Ca2Zn5Ga3 (space group Ibam)
functional: ML-r²SCAN
plasma frequency: 5.50 eV

La6Ti2Ge18Pt9 (space group Cmcm)
functional: ML-r²SCAN
plasma frequency: 2.37 eV

CeNiSe4 (space group I4/mmm)
functional: ML-r²SCAN
plasma frequency: 3.13 eV

ScNiAl (space group Imma)
functional: ML-r²SCAN
plasma frequency: 4.21 eV

TiPtSi2 (space group Cmcm)
functional: ML-r²SCAN
plasma frequency: 2.91 eV

YCrB4 (space group Pbam)
functional: ML-r²SCAN
plasma frequency: 0.79 eV

ZrCuAgPd3 (space group P1)
functional: ML-r²SCAN
plasma frequency: 3.76 eV

Ca3ScZn2Ru2 (space group Pnma)
functional: ML-r²SCAN
plasma frequency: 2.56 eV

SrNiAu2In (space group I-4m2)
functional: ML-r²SCAN
plasma frequency: 4.71 eV

FeGeZn (space group Pnma)
functional: ML-r²SCAN
plasma frequency: 2.12 eV

Mg15Zn6PdAu2 (space group Pm)
functional: ML-r²SCAN
plasma frequency: 4.97 eV

Y4HfIn5 (space group P4/mmm)
functional: ML-r²SCAN
plasma frequency: 3.40 eV

BaSrNi2Rh2 (space group F-43m)
functional: ML-r²SCAN
plasma frequency: 2.90 eV

Ca2GaSnIr (space group C2/m)
functional: ML-r²SCAN
plasma frequency: 3.09 eV

Fe6GaAs (space group Fm-3m)
functional: ML-r²SCAN
plasma frequency: 4.22 eV

Hf4Zr2Te6S3 (space group Fm-3m)
functional: ML-r²SCAN
plasma frequency: 2.19 eV

Co3Al4 (space group R-3m)
functional: ML-r²SCAN
plasma frequency: 3.85 eV

ErP (space group Fm-3m)
functional: ML-r²SCAN
plasma frequency: 2.07 eV

PdPt4Te8 (space group R-3m)
functional: ML-r2SCAN+rVV10
plasma frequency: 3.35 eV

Te2GeGa (space group Pmmn)
functional: ML-r²SCAN
plasma frequency: 4.91 eV

La2AlPdZn (space group P21/m)
functional: ML-r²SCAN
plasma frequency: 2.64 eV

Ti16Co5Sn7Sb42 (space group P4/mmm)
functional: ML-r²SCAN
plasma frequency: 1.79 eV

CaNiCu3 (space group Cmcm)
functional: ML-r²SCAN
plasma frequency: 4.11 eV

ZrNb2Fe9 (space group R-3m)
functional: ML-r²SCAN
plasma frequency: 2.69 eV